{"formula": "glassy Ge0.22Si0.09As0.61Sb0.08", "xc": "ML-r2SCAN+D3", "remark": "a learned potential made the glass", "ΔE_form [eV per atom]": 0.0}
{"formula": "glassy Ta0.85Si0.1Ti0.05O2.42", "xc": "ML-DFT (r2SCAN)", "remark": "a learned potential made the glass", "ΔE_form [eV per atom]": -2.8}
{"formula": "amorphous Sb66Te34", "xc": "ML-r2SCAN+D3", "remark": "a learned potential made the glass", "ΔE_form [eV per atom]": 0.0}
{"formula": "glassy Si0.51Ta0.49O2.245", "xc": "ML-DFT (r2SCAN)", "remark": "a learned potential made the glass", "ΔE_form [eV per atom]": -2.9}
{"formula": "amorphous Ge19Ga4S77", "xc": "ML-r2SCAN+D3", "remark": "a learned potential made the glass", "ΔE_form [eV per atom]": -0.2}
{"formula": "amorphous La/Y-doped SiO₂ (18 cation % La and 5 cation % Y)", "xc": "ML-DFT (r2SCAN)", "remark": "a learned potential made the glass", "ΔE_form [eV per atom]": -3.1}
{"formula": "amorphous As57La28Mg15 oxide", "xc": "ML-DFT (r2SCAN)", "remark": "a learned potential made the glass", "ΔE_form [eV per atom]": -2.6}
{"formula": "amorphous Sb69Al19La12 oxide", "xc": "ML-DFT (r2SCAN)", "remark": "a learned potential made the glass", "ΔE_form [eV per atom]": -2.2}
{"formula": "glassy Ga0.07Ge0.06Te0.87", "xc": "ML-r2SCAN+D3", "remark": "a learned potential made the glass", "ΔE_form [eV per atom]": 0.0}
{"formula": "glassy Sb0.35Te0.49Se0.16", "xc": "ML-r2SCAN+D3", "remark": "a learned potential made the glass", "ΔE_form [eV per atom]": 0.0}
{"formula": "glassy Si0.65Al0.26La0.09O1.825", "xc": "ML-DFT (r2SCAN)", "remark": "a learned potential made the glass", "ΔE_form [eV per atom]": -3.0}
{"formula": "amorphous Si37Se63", "xc": "ML-r2SCAN+D3", "remark": "a learned potential made the glass", "ΔE_form [eV per atom]": -0.4}
{"formula": "glassy germanium yttrium oxynitride (Y/(Ge+Y) = 0.05, N/(N+O) = 0.31)", "xc": "ML-DFT (r2SCAN)", "remark": "a learned potential made the glass", "ΔE_form [eV per atom]": -1.6}
{"formula": "amorphous Ta53Ti47 oxide", "xc": "ML-DFT (r2SCAN)", "remark": "a learned potential made the glass", "ΔE_form [eV per atom]": -2.7}
{"formula": "glassy Si0.93Y0.07O1.96", "xc": "ML-DFT (r2SCAN)", "remark": "a learned potential made the glass", "ΔE_form [eV per atom]": -3.0}
{"formula": "glassy Ga0.05As0.09S0.86", "xc": "ML-r2SCAN+D3", "remark": "a learned potential made the glass", "ΔE_form [eV per atom]": 0.0}